Estimated by a model fitted to DFT

We ran ML-HSE06 on Hf in interstitial configuration in the +4 charge state in Si (Fd-3m) (diamond-cubic) and found that its migration barrier is 1.71 eV. When an extra, interstitial Li atom beside Ge replacing a Ga atom in wurtzite GaN (P63mc) is calculated with ML-HSE06, the charge-neutral pair binding energy is -0.47 eV. When a complex of C on the Al site and a Li interstitial in α-Al2O3 (R-3c) is calculated with ML-predicted HSE06, the energy released by the reaction C_Al(-3) + Li_i(-1) → C_Al–Li_i(-4) is 4.29 eV. When diffusing N interstitials [+1] in GaSb (zinc-blende) is calculated with ML-predicted r2SCAN, the rate-limiting migration barrier is 0.73 eV. When a complex of a Ni atom occupying a Si site and a Sn_Si substitution in zircon, ZrSiO4 is calculated with ML-estimated HSE06 (remark: shallow levels aren't counted), the transition level above valence band (+2/+1) is 0.28 eV. When B on the C site next to an extra, interstitial N atom in 4H-SiC is calculated with surrogate HSE06, the binding energy with the Fermi level at the conduction band's bottom is -0.34 eV. We ran surrogate HSE06 on P at a site normally held by O with an empty O lattice site as its nearest neighbour in bixbyite In2O3 (Ia-3) (remark: shallow levels aren't counted) and found that its location of ε(+5/+3) above the valence band edge is 1.08 eV. We ran ML-estimated HSE06 on an extra Cr atom between lattice sites immediately neighbouring the F-on-O substitution in HfZrO4 (Pc) (an ordered alloy) and found that its binding energy (positive if they attract) (F_O(+1) + Cr_i(+1) → F_O–Cr_i(+2)) is -0.09 eV. When Mn substituting for Al directly beside Si occupying one N site in wurtzite AlN is calculated with ML-HSE06, the binding energy with pair and constituents neutral is 1.73 eV. We ran ML-predicted HSE06 on the Mo_Zn-Li_i pair in zinc-blende ZnTe and found that its association energy for Mo_Zn(0) + Li_i(+1) → Mo_Zn–Li_i(+1) is 0.17 eV. We ran estimated HSE06 on B on Zn's site next to interstitial Co in wurtzite ZnO (remark: shallow levels aren't counted) and found that its ε(+3/+2) referenced to the valence band edge is 0.92 eV. When Sn substituting for In beside Ag on the Zn site in crystalline InGaZnO4, with Ga and Zn ordered in rows is calculated with ML-HSE06, the binding energy (positive if they attract) (Ag_Zn(-1) + Sn_In(+1) → Ag_Zn–Sn_In(0)) is 0.36 eV. We ran ML-HSE06 on the B_Si substitutional defect and the Na-on-Si substitution on neighbouring sites in α-quartz SiO2 and found that its binding energy for B_Si(-1) + Na_Si(-3) → B_Si–Na_Si(-4) is -1.79 eV. When a complex of the P-on-O substitution and the Zr_Hf substitutional defect at nearest-neighbour separation in monoclinic HfO2 is calculated with ML-predicted HSE06, the pair binding energy at total charge -1 is 0.07 eV. We ran surrogate r2SCAN on chromium hopping via vacancies in TaC (Fm-3m) (rock-salt, on Ta's site, paired with a vacancy of Ta) and found that its migration enthalpy is 4.77 eV. We ran surrogate HSE06 on a complex of Sb substituting for Y and substitutional Zr on the Y site at nearest-neighbour separation in cubic Y2O3 (Ia-3) (remark: shallow levels aren't counted) and found that its ε(-1/-2) measured down from the conduction band edge is 0.42 eV.